Learned estimates of DFT results for known or invented materials (not first-principles results).

Calculations on strontium tantalum telluride (SrTa2Te6) [Pbam] (at 300 K) with ML-r2SCAN yield an isotopically pure κph of 1.46 W/m-K. With ML-r2SCAN, we obtain for Cs5NbMoO8 [P2] an isotopically pure average lattice thermal conductivity at 300 K (r2SCAN, BTE) of 0.47 W/m-K. Calculations on Cu2La2Se3S [P21] (at 300 K) with ML-r2SCAN+rVV10 yield an isotopically pure κph of 1.13 W/m-K. Calculations on HoSeCl [I-42d] (at 300 K) with ML-r2SCAN yield an isotopically pure κph of 1.82 W/m-K. With ML-r2SCAN+rVV10, we obtain for dibismuth tritelluride [Pnma] (at 300 K) an isotopically pure κph of 0.79 W/m-K. With ML-r2SCAN, we obtain for HfPN3 [C2/c] (at 300 K) an isotopically pure κph of 8.0 W/m-K. Calculations on Sr3Mg2Fe2MoO10 [P21/c] (at 300 K) with ML-r2SCAN+U yield an isotopically pure κph of 3.02 W/m-K. With ML-r2SCAN, we obtain for BaB2S4 [P21/c] (temperature: 300) an isotopically pure average lattice thermal conductivity at 300 K (r2SCAN, BTE) of 2.26 W/m-K. With ML-r2SCAN, we obtain for Ca4OF6 [P63mc] (at 300 K) an isotopically pure κph of 2.93 W/m-K. With ML-r2SCAN+rVV10, we obtain for Ga2SiSe [I-42d] an isotopically pure average lattice thermal conductivity at 300 K (r2SCAN, BTE) of 12.2 W/m-K. Calculations on langasite-type NbFe3Sr3Si2O14 (at 300 K) with ML-r2SCAN+U yield an isotopically pure κph of 1.24 W/m-K. Calculations on silver gallium aluminum oxide (Ag2GaAlO4) [R-3m] (at 300 K) with ML-r2SCAN+U yield an isotopically pure κph of 28.6 W/m-K. Calculations on AgIrS2O8 [C2/m] (at 300 K) with ML-r2SCAN+rVV10 yield an isotopically pure κph of 1.40 W/m-K. Calculations on Dy3AgSnO7 [P63] (at 300 K) with ML-r2SCAN yield an isotopically pure κph of 1.96 W/m-K. Calculations on InGa3Se5 [P1] with ML-r2SCAN+rVV10 yield an isotopically pure average lattice thermal conductivity at 300 K (r2SCAN, BTE) of 0.98 W/m-K. Calculations on titanium(IV) sulfite [P21/c] (at 300 K) with ML-r2SCAN+U yield an isotopically pure κph of 1.58 W/m-K. Calculations on copper indium titanium sulfide (CuInTiS3) [P21/m] (temperature: 300) with ML-r2SCAN+rVV10 yield an isotopically pure average lattice thermal conductivity at 300 K (r2SCAN, BTE) of 1.02 W/m-K. With ML-r2SCAN, we obtain for LaBa2NbN4 [I-42m] (at 300 K) an isotopically pure κph of 2.99 W/m-K. With ML-r2SCAN, we obtain for Na3ZnCO7P [P-1] (at 300 K) an isotopically pure κph of 1.25 W/m-K. With ML-r2SCAN, we obtain for ZnAg2SiSe4 [I-42m] (at 300 K) an isotopically pure κph of 0.77 W/m-K. Calculations on TaBO4 [P1] with ML-r2SCAN yield an isotopically pure average lattice thermal conductivity at 300 K (r2SCAN, BTE) of 12.6 W/m-K. Calculations on NaNd3GeS7 [P63] (at 300 K) with ML-r2SCAN yield an isotopically pure κph of 2.33 W/m-K. Calculations on Co4Te3Se3S12 [P-1] (at 300 K) with ML-r2SCAN+rVV10 yield an isotopically pure κph of 2.88 W/m-K. With ML-r2SCAN+rVV10, we obtain for Ra3Se2S [Immm] (at 300 K) an isotopically pure κph of 4.0 W/m-K. With ML-r2SCAN+U, we obtain for sodium indium copper oxide (Na3In2Cu9O18) [P21/c] (at 300 K) an isotopically pure κph of 5.6 W/m-K. Calculations on Sc2(SeO3)3 [P63/m] (at 300 K) with ML-r2SCAN yield an isotopically pure κph of 1.28 W/m-K. Calculations on Ag3NbSe4 [P-43m] with ML-r2SCAN yield an isotopically pure average lattice thermal conductivity at 300 K (r2SCAN, BTE) of 1.88 W/m-K. With ML-r2SCAN+rVV10, we obtain for C9H5Cl2NO [P-1] (at 300 K) an isotopically pure κph of 1.72 W/m-K. With ML-r2SCAN+rVV10, we obtain for Ba3SrBi2P2 [R-3c] an isotopically pure average lattice thermal conductivity at 300 K (r2SCAN, BTE) of 1.10 W/m-K. With ML-r2SCAN, we obtain for Mg7CSe7O23 [P21/c] (at 300 K) an isotopically pure κph of 3.4 W/m-K. Calculations on Y2VO8As [I-4m2] (at 300 K) with ML-r2SCAN yield an isotopically pure κph of 9.0 W/m-K. Calculations on Ga2MgGe2O8 [P-1] (at 300 K) with ML-r2SCAN yield an isotopically pure κph of 8.3 W/m-K.